ML estimates for materials that may not exist (not first-principles results).

ML-r2SCAN+rVV10 with HSE06 band edges run on CuZn(110) on BeO(10−10) (wurtzite structure) finished: φ_Bn = 5.3 eV
ML-r2SCAN+rVV10 with HSE06 band edges run on hafnium(0001) deposited on strontium oxide (110) (rock salt structure) finished: φ_Bn = 0.5 eV
ML-r2SCAN+rVV10 with HSE06 band edges run on Al(001) on ScN(001) (rock salt structure) finished: φ_Bn = -0.4 eV
ML-r2SCAN+rVV10 with HSE06 band edges run on gallium(010) deposited on tantalum(V) nitride (011) (pseudobrookite structure) finished: φ_Bn = 0.1 eV
ML-r2SCAN+rVV10 with HSE06 band edges run on Nb(110) on CdF2(110) (fluorite structure) finished: φ_Bn = 0.0 eV
ML-r2SCAN+rVV10 with HSE06 band edges run on chromium(110) deposited on beryllium oxide (10−10) (wurtzite structure) finished: φ_Bn = 5.0 eV
ML-r2SCAN+rVV10 with HSE06 band edges run on molybdenum(110) deposited on lithium gallate (100) (β-NaFeO2 structure) finished: φ_Bn = 1.2 eV
ML-r2SCAN+rVV10 with HSE06 band edges run on zinc(0001) deposited on lanthanum indate (100) (orthorhombic perovskite structure) finished: φ_Bn = 1.3 eV
ML-r2SCAN+rVV10 with HSE06 band edges run on nickel monoaluminide (110) deposited on gallium oxide (100) (β-gallia structure) finished: φ_Bn = 0.3 eV
ML-r2SCAN+rVV10 with HSE06 band edges run on thallium(0001) deposited on potassium chloride (001) (rock salt structure) finished: φ_Bn = 2.5 eV
ML-r2SCAN+rVV10 with HSE06 band edges run on bismuth(0001) deposited on Ca-terminated calcium titanate (010) (orthorhombic perovskite structure) finished: φ_Bn = 2.0 eV
ML-r2SCAN+rVV10 with HSE06 band edges run on Ti(0001) on YAlO3(001) (orthorhombic perovskite structure) finished: φ_Bn = 2.5 eV
ML-r2SCAN+rVV10 with HSE06 band edges run on sodium(110) deposited on La-terminated lanthanum oxyorthosilicate (010) (X1 oxyorthosilicate structure) finished: φ_Bn = 1.3 eV
ML-r2SCAN+rVV10 with HSE06 band edges run on Pt3Sn(111) deposited on Sn-terminated strontium stannate (010) (orthorhombic perovskite structure) finished: φ_Bn = 1.5 eV
ML-r2SCAN+rVV10 with HSE06 band edges run on bismuth(0001) deposited on lanthanum oxybromide (001) (matlockite structure) finished: φ_Bn = 1.6 eV
ML-r2SCAN+rVV10 with HSE06 band edges run on Ca(111) on NaF(001) (rock salt structure) finished: φ_Bn = 1.5 eV